1. BPO<sub>4</sub>(100) on a cubic C(110) substrate, fit 3: ML-r²SCAN+rVV10 with HSE06 band edges valence band offset (film relative to the substrate) -4.3 eV
2. SnZrSe<sub>4</sub> in Cmc2<sub>1</sub>, orthorhombic, (100) face, from the bulk band edges: ML-DFT-HSE06 ionization potential 5.5 eV
3. La<sub>2</sub>SbSe<sub>5</sub> in Pbam, orthorhombic: ML-r²SCAN+rVV10 formation energy per atom -1.6 eV per atom
4. GaP<sub>1−x</sub>Sb<sub>x</sub> (x = 0.625)–In<sub>x</sub>Al<sub>1−x</sub>As (x = 0.3125) heterointerface (substrate: GaAs(001)): ML-HSE06 with spin–orbit coupling (remark: this method failed a lab check) conduction band offset (second layer relative to the first layer) -0.1 eV
5. Cu(111) covered by InGaO<sub>3</sub>(11-20): ML-r²SCAN+rVV10 (remark: this method failed a lab check) ideal work of separation (W<sub>sep</sub>) 1.7 J m-2
6. MnNi<sub>9</sub>Y<sub>2</sub> in Cmmm, orthorhombic: ML-DFT-r2SCAN plasma frequency 3.7 eV
7. PbSnO<sub>3</sub>–SrZr<sub>x</sub>Hf<sub>1−x</sub>O<sub>3</sub> (x = 0.75) heterointerface (substrate: SrZr<sub>0.75</sub>Sn<sub>0.25</sub>O<sub>3</sub>(001)): an ML model of a dielectric-dependent hybrid with spin–orbit coupling (remark: this method failed a lab check) conduction band offset (second layer relative to the first layer) 2.0 eV
8. Ca3MgAl6Cd4In2 in F-43m: ML-r²SCAN+rVV10 estimated band gap 0.0 eV
9. NaBa3VO6 in R-3c: ML-DFT-PBEsol bulk modulus 90 GPa
10. interface between ScAs and GaN(000-1): ML-r²SCAN with HSE06 band edges (remark: this method failed a lab check) electron injection barrier 0.5 eV
11. PrRe2SiC in Cmcm, (111) surface: ML-r²SCAN+rVV10 work function Φ 3.8 eV
12. Ta<sub>2</sub>ThSi<sub>2</sub>C in P4/mmm, tetragonal, (101) face: ML-DFT-r2SCAN work function Φ 4.0 eV
13. LuGa2 in P6/mmm, Ga and Lu on each other's sites, charge: 0: ML-DFT-r2SCAN site-exchange energy for two neighboring atoms 4.3 eV
14. glassy Zn<sub>0.65</sub>W<sub>0.35</sub>O<sub>x</sub>: ML-r²SCAN+rVV10 (remark: a learned potential made the glass) density (d) 6.0 g/cm^3
15. Pd<sub>3</sub>Ga<sub>6</sub>S<sub>10</sub>O<sub>5</sub> in P2/m, monoclinic: ML-DFT-r2SCAN estimated band gap 0.3 eV
16. Co<sub>2</sub>TaP<sub>2</sub> in P-3m1, trigonal: ML-DFT-r2SCAN plasma frequency 3.9 eV
17. MoZnBa<sub>2</sub>O<sub>6</sub> in Fm-3m, cubic: ML-DFT-HSE06 high-frequency dielectric constant 4.7
18. monolayer WSSe (S side down) on Cu3Au(111): ML-r²SCAN+rVV10 with HSE06 band edges (remark: this method failed a lab check) electron injection barrier 0.5 eV
19. ZrO<sub>2</sub> with a crystalline ScNbC<sub>2</sub> overlayer: ML-DFT-r2SCAN (remark: a learned potential made the glass; this method failed a lab check) effective gate work function φ<sub>m</sub>,eff 4.3 eV
20. PtLi<sub>6</sub>Na<sub>2</sub>S<sub>6</sub> in P6<sub>3</sub>/mmc, hexagonal: ML-DFT-HSE06 estimated band gap 2.4 eV
21. Na<sub>2</sub>GeS<sub>3</sub> in P31m, trigonal: ML-DFT-r2SCAN bulk modulus 25 GPa
22. PaSc<sub>2</sub>Rb<sub>3</sub>Te<sub>6</sub> in C2/m, monoclinic: ML-r²SCAN+rVV10 estimated band gap 0.0 eV
23. Pd(NO3)2 in P21/c: ML-r²SCAN+rVV10 modulus of rigidity (G) 14 GPa
24. Pt<sub>4</sub>HfCa<sub>3</sub> in P4/mmm, tetragonal: ML-DFT-r2SCAN plasma frequency 4.9 eV